1. Ta2Ti10IrAu3 (Cmm2): ML-r2SCAN plasma frequency ω_p 2.43 eV
2. Y4Mg3MnPd12Au4 (Fmm2): ML-r2SCAN estimated bandgap energy 0.00 eV
3. Bi2MgTiO6 (P21/c): ML-r2SCAN clamped-ion permittivity ε_∞ computed with the r2SCAN functional 6.41
4. InGaAs (In content 56.25%)–In0.9375Ga0.0625P0.6875Sb0.3125 heterointerface, coherently strained to (001)-oriented GaSb: ML-HSE06 with spin–orbit coupling (remark: this method failed a lab check) conduction band offset E_c(In0.9375Ga0.0625P0.6875Sb0.3125) − E_c(In0.5625Ga0.4375As) 0.34 eV
5. (1 0 1) Ag2MgSnS4 surface (P-42m): ML-r2SCAN valence band maximum below the vacuum level 5.91 eV
6. CuCdGaS3 (Cm), point defect Co_{i}, in the growth regime where the defect forms most readily: ML-r2SCAN with HSE06 band edges (remark: further charges may be stable) defect formation energy at mid-gap 1.87 eV
7. ErAs(100) (Fm-3m)/InAs(100) (F-43m) interface: ML-r2SCAN+rVV10 (remark: this method failed a lab check) interfacial work of separation 1.02 J m⁻²
8. Sc(GeN2)F (Cmmm): ML-HSE06 estimated bandgap energy 2.82 eV
9. Ag3NbSe2S2 (Cmm2), point defect W_{Nb}: ML-r2SCAN+rVV10 with HSE06 band edges (remark: further charges may be stable) (0/+1) donor level above the valence band 1.09 eV
10. amorphous C42H43Si11O4 at 2.197 g/cm³: ML-r2SCAN+rVV10 (remark: a learned potential made the glass) ΔE_form -0.06 eV per atom
11. (2 0 -1) SnSeS surface (C2/m), from the bulk band edges: ML-HSE06 valence band maximum below the vacuum level 6.64 eV
12. MgCd7Te8 (F-43m), Al on Mg's site: ML-r2SCAN+rVV10 with HSE06 band edges (remark: further charges may be stable) (0/+1) donor level above the valence band 1.76 eV
13. CaLa2Te4 (I-42d): ML-HSE06 estimated bandgap energy 1.84 eV
14. NaF(100) (Fm-3m)/ZnTe(100) (F-43m) interface: ML-r2SCAN+rVV10 (remark: this method failed a lab check) interfacial work of separation 0.33 J m⁻²
15. Th3SeS5 (Pmn21): ML-r2SCAN clamped-ion permittivity ε_∞ computed with the r2SCAN functional 8.5
16. NiAl(110) on Y2O3(110) (bixbyite structure): ML-r2SCAN+rVV10 (remark: this method failed a lab check) interfacial work of separation 1.32 J m⁻²